Machine-learning estimates for materials that may not exist (not calculations):

ML-r2SCAN+rVV10 gives RhGeTe4 (P2/m) a rms Fermi velocity of 5.73 ×10⁵ m/s. ML-DFT-r2SCAN gives MgPd2Cu3 (C2/m) a permittivity at 633 nm (ε1) of -9.2. ML-DFT-r2SCAN gives Y3Zn4Al2 (C2/m) a permittivity at 633 nm (ε2) of 12.3. ML-DFT-r2SCAN gives NaCu2Al (P63/mmc) a wavelength (dip in reflectance) of 464 nm.